# Properties predicted by machine learning for possibly hypothetical materials (not first-principles results)

With ML-r²SCAN+rVV10, we obtain for the Cr(110)/Cs2TeCl6(110) interface a shortest distance across of 2.35 Å.
With ML-DFT (r2SCAN), we obtain for CoAsTe (No. 198) a largest harvesting figure of 0.29 GPa.
With ML-DFT (r2SCAN), we obtain for the strontium thorium aluminum selenide SrThAlSe5 (No. 15) a refractive index of 2.47.
With ML-DFT (r2SCAN), we obtain for the barium germanide Ba5Ge4 (No. 62) a Poisson ratio of 0.260.